According to ML-r²SCAN, a-Ni0.61N0.39 (remark: a learned potential made the glass) has a mean coordination of 8.1.

At the ML-r²SCAN level, Zn3ZrBi3 [P6_3/mmc] shows a colour CIELAB (L*) of 80.1.

According to ML-r²SCAN, BaEu14InAu8 [P-4m2] has a plasmonic quality −ε1/ε2 at 633 nm of 0.44.

At the ML-r²SCAN+U level, KMnF3 [I4/mcm] shows a vibrational free energy (600 K) of -137 meV/atom.

At the ML-r²SCAN level, Ca2Y4In3B6 [Cmmm] shows an interband ε2 (0.75 eV) of 26.1.

At the ML-r²SCAN level, Sr2La3In10Pt2 [Cm] (remark: probably metallic, and in good metals electrons carry most of the heat) shows a minimum lattice thermal conductivity of 0.469 W/(m K).

At the ML-r²SCAN level, AgAs2 [C2/c] shows a reflectance (650 nm) of 39.8 %.

According to ML-HSE06, Cd2PCl [Pna2_1] has a predicted least direct gap with spin-orbit coupling of 2.24 eV.

According to ML-r²SCAN, V8Ir2Fe [C2/m] has an elastic constant (C13) of 145 GPa.

According to ML-r²SCAN+U and HSE06, Mn2GaCoO6 [P1] has a largest longitudinal e of 1.06 C/m².

At the ML-r²SCAN level, LaRuZn5 [P4/mmm] shows a Young's modulus of 92 GPa.

At the ML-r²SCAN level, V5Te [P-62m] shows a highest plasma frequency of 4.04 eV.